Estimated by a model fitted to DFT

{"compound": "film of orthorhombic Ru₅Si₃(010) on orthorhombic Nb₂B₃(010)", "method": "surrogate r2SCAN+rVV10", "interfacial work of separation [J m⁻²]": 4.79}